Rough figures, taken from calculations and perturbed at random.

For a system consisting of a pair made of a substitutional Mg impurity at the Hf site and a substitutional Mg impurity at the Hf site (Mg_Hf–Mg_Hf) in monoclinic hafnium dioxide (remark: Mg_Hf–Mg_Hf(-4) may not be converged), the approximate HSE06 metastable transition level above valence band (-3/-4) is about 1.8 eV.
As for a pair made of a substitutional Sr impurity at the Hf site and a substitutional Mg impurity at the Hf site (Sr_Hf–Mg_Hf) in ordered Hf0.5Zr0.5O2 (Pc, ordered mixed crystal) (remark: the host may rearrange around Mg_Hf–Sr_Hf(-2)), the metastable transition level above valence band (-2/-3) with approximate HSE06 comes out at 2.31 eV.
With exchange and correlation described by approximate r2SCAN, the metastable transition level above valence band (+3/+2) for a pair made of a Ga interstitial and a substitutional In impurity at the Ga site (Ga_i–In_Ga) in monoclinic gallia is 3.4 eV.
System: a pair made of a substitutional Ta impurity at the Hf site and a substitutional Ga impurity at the Hf site (Ta_Hf–Ga_Hf) in ordered Hf0.5Zr0.5O2 (Pc, ordered mixed crystal) (remark: some electrons of Ga_Hf–Ta_Hf(-4) may be the host's own; the host may rearrange around Ga_Hf–Ta_Hf(-4)); functional: approximate r2SCAN; metastable transition level above valence band (-3/-4): 4.62 eV.
With approximate r2SCAN, the metastable transition level above valence band (0/-1) for a pair made of a substitutional Hf impurity at the Si site and a substitutional F impurity at the O site (Hf_Si–F_O) in alpha-quartz silicon dioxide is 3.77 eV.
For a substitutional N impurity at the O site (N_O) in ordered Hf0.5Zr0.5O2 (Pc, ordered mixed crystal), we find the approximate r2SCAN metastable transition level above valence band (+4/+3) to be about 0.79 eV.
